Estimates from a network trained on simulations for real and hypothetical materials:

VPO4 (vanadium(III) phosphate) (Cmcm) by ML-r2SCAN+U => highest zone-center longitudinal optical phonon frequency 1180 1/cm
MnPPdSe3O3 (Iba2), temp. 300 K by ML-r2SCAN+U => lattice contribution to the thermal conductivity 1.02 W m⁻¹ K⁻¹
IrFeMnSi (F-43m) by ML-r2SCAN => phonon contribution to the Helmholtz free energy (T = 600 K) -109 meV atom⁻¹
CaSrGe2N4 (Cc) by ML-r2SCAN => volumetric mass density 4.76 g cm⁻³